These calculated values have been blurred a little, so none is exact.

For Mg_Hf–V_O in monoclinic HfO₂, the lowest energy found relative to the nearest-neighbour configuration for defects 4.52 Å apart in charge state 0 expected from approximate r2SCAN is about 1.2 eV.
Approximate r2SCAN puts the lowest energy found relative to the nearest-neighbour configuration for defects 3.74 Å apart in charge state +2 for S_N–Si_Ga in GaN at -0.32 eV.
The approximate r2SCAN functional places the lowest energy found relative to the nearest-neighbour configuration for defects 3.61 Å apart in charge state +1 for Y_Zr–V_O in monoclinic ZrO₂ (P2₁/c) at about 0.33 eV.
The approximate r2SCAN lowest energy found relative to the nearest-neighbour configuration for defects 4.5 Å apart in charge state +2 for C_Ga–Si_Ga in GaN is about 0.0 eV.
Approximate r2SCAN | F_O–Sc_Zr in baddeleyite (ZrO₂) | lowest energy found relative to the nearest-neighbour configuration for defects 4.81 Å apart in charge state 0 | about 0.37 eV
Here the lowest energy found relative to the nearest-neighbour configuration for defects 4.28 Å apart in charge state +1 for F on O's site next to Ti on Hf's site in monoclinic HfO2 (P21/c) is given by approximate r2SCAN as -0.03 eV.
